| Crystal | Symmetry | Case | Functional | Lattice thermal conductivity κ_pure of isotopically pure material [W/m·K] |
|---|---|---|---|---|
| LuOSe | Cmce | at 300 K | ML-DFT-r2SCAN | 3.7 |